Machine-learning estimates, not calculations

Formula	Method	Remark	Result
nickel fluoride (110) deposited on cubic gallium nitride (100)	ML-r2SCAN+rVV10	-	work of separation per unit area 2.49 J m⁻²
Cu<sub>3</sub>Au(111)/magnesium oxide (110) interface	ML-r2SCAN+rVV10	this method failed a lab check: a work of adhesion's change between two substrates	interface separation energy 1.55 J m⁻²
P-6m2 MoP(0001) on P6/mmm AlB2(10-11)	ML-r2SCAN+rVV10	-	work of separation per unit area 4.86 J m⁻²
cadmium cyanamide (01-12) deposited on indium fluoride (01-12)	ML-r2SCAN+rVV10	-	work of separation per unit area 0.78 J m⁻²
P-6m2 ZrTe(11-20) on Pna21 ZnGeN2(100)	ML-r2SCAN+rVV10	this method failed a lab check: work of separation	work of separation per unit area 2.05 J m⁻²
potassium zinc fluoride (100) deposited on uranium trioxide (100)	ML-r2SCAN+rVV10	-	work of separation per unit area 0.99 J m⁻²
thorium silicate (100) deposited on calcium sulfate (100)	ML-r2SCAN+rVV10	-	work of separation per unit area 1.33 J m⁻²
Nb<sub>5</sub>Te<sub>4</sub>(110) deposited on vanadium diboride (10-12)	ML-r2SCAN+rVV10	-	work of separation per unit area 1.9 J m⁻²
silver(111) deposited on boron arsenide (110)	ML-r2SCAN+rVV10	this method failed a lab check: work of separation	work of separation per unit area 1.28 J m⁻²
niobium disilicide (0001) deposited on titanium ditelluride (0001)	ML-r2SCAN+rVV10	-	work of separation per unit area 1.03 J m⁻²
trinickel silicide (111) deposited on LaPd<sub>3</sub>(111)	ML-r2SCAN+rVV10	-	work of separation per unit area 3.05 J m⁻²
Sr<sub>2</sub>GeSe<sub>4</sub>(010) deposited on copper zinc germanium sulfide (110)	ML-r2SCAN+rVV10	-	work of separation per unit area 0.96 J m⁻²
ZrRh<sub>3</sub>(100) deposited on Hf<sub>3</sub>Ge<sub>2</sub>(111)	ML-r2SCAN+rVV10	-	work of separation per unit area 5.08 J m⁻²
Mo<sub>3</sub>Te<sub>4</sub>(10-11) deposited on barium hydride chloride (001)	ML-r2SCAN+rVV10	this method failed a lab check: work of separation	work of separation per unit area 0.29 J m⁻²
cobalt aluminide (100) deposited on magnesium germanium arsenide (110)	ML-r2SCAN+rVV10	this method failed a lab check: work of separation	work of separation per unit area 3.83 J m⁻²
yttrium(0001)/nickel monosilicide (210) interface	ML-r2SCAN+rVV10	this method has passed no lab check, and failed one on pairs that react	interface separation energy 3.32 J m⁻²
Pm-3m YPt3(111) on Pm-3m TmAu(111)	ML-r2SCAN+rVV10	-	work of separation per unit area 3.15 J m⁻²
magnesium diboride (10-10) deposited on ScPt(110)	ML-r2SCAN+rVV10	-	work of separation per unit area 3.36 J m⁻²
Mo<sub>3</sub>Te<sub>4</sub>(10-11) deposited on yttrium diboride (10-11)	ML-r2SCAN+rVV10	-	work of separation per unit area 1.67 J m⁻²
C2/m BaBiO3(10-1) on F-43m LiZnN(110)	ML-r2SCAN+rVV10	-	work of separation per unit area 1.99 J m⁻²
Nb<sub>5</sub>Se<sub>4</sub>(110) deposited on YGa<sub>2</sub>(10-11)	ML-r2SCAN+rVV10	-	work of separation per unit area 1.31 J m⁻²
Pa-3 PdAs2(111) on Im-3m Fe(111)	ML-r2SCAN+rVV10	-	work of separation per unit area 3.92 J m⁻²
I-42d AgGaS2(101) on P21/c LaVO4(011)	ML-r2SCAN+rVV10	-	work of separation per unit area 0.6 J m⁻²
zirconium(0001)/molybdenum monocarbide (10−10) interface	ML-r2SCAN+rVV10	this method has passed no lab check, and failed one on pairs that react	interface separation energy 5.68 J m⁻²
Fm-3m Au(100) on P63/mmc BaAgP(0001)	ML-r2SCAN+rVV10	this method failed a lab check: work of separation	work of separation per unit area 1.04 J m⁻²
dizirconium silicide (101) deposited on ruthenium aluminide (100)	ML-r2SCAN+rVV10	-	work of separation per unit area 5.1 J m⁻²
bismuth orthosilicate (110) deposited on indium arsenide (110)	ML-r2SCAN+rVV10	-	work of separation per unit area 0.46 J m⁻²
LaCu<sub>2</sub>(10-11) deposited on BaCu<sub>2</sub>Se<sub>2</sub>(101)	ML-r2SCAN+rVV10	this method failed a lab check: work of separation	work of separation per unit area 1.46 J m⁻²
fcc cobalt(100) deposited on RbHgF<sub>3</sub>(100)	ML-r2SCAN+rVV10	this method failed a lab check: work of separation	work of separation per unit area 2.11 J m⁻²
MnIr(112) deposited on YbIn(110)	ML-r2SCAN+rVV10	-	work of separation per unit area 3.36 J m⁻²
LiGa(110) deposited on VIr<sub>3</sub>(110)	ML-r2SCAN+rVV10	-	work of separation per unit area 3.82 J m⁻²
P63/mmc Ti3Al(0001) on Pm-3m NbRh3(111)	ML-r2SCAN+rVV10	-	work of separation per unit area 5.56 J m⁻²